ML-r2SCAN+U gives trigonal NiVPO6 (P-31c, #163) a bulk modulus K of 174 GPa.
ML-r2SCAN+rVV10 gives monoclinic SrIn2Sn3Se4S5 (Pm, #6) a bulk modulus K of 35.2 GPa.
ML-r²SCAN predicts that trigonal Dy5Cr(BO3)6 (P-3, #147) has a bulk modulus K of 154 GPa.
ML-r2SCAN+rVV10 gives monoclinic Ag2SnSe3 (P2_1/c, #14) a bulk modulus K of 35.9 GPa.
ML-r²SCAN gives Mn8Al2Fe4Si9Ge (P-1) a bulk modulus K of 149 GPa.
ML-r²SCAN gives rhombohedral Sc6V2Te2C3O12 (R-3c, #167) a bulk modulus K of 111 GPa.
ML-r2SCAN+rVV10 predicts that tetragonal HfNi12Fe2Ga13 (I-4m2, #119) has a bulk modulus K of 169 GPa.
ML-r²SCAN predicts that rhombohedral BaGaCe2In4 (R-3m, #166) has a bulk modulus K of 42.2 GPa.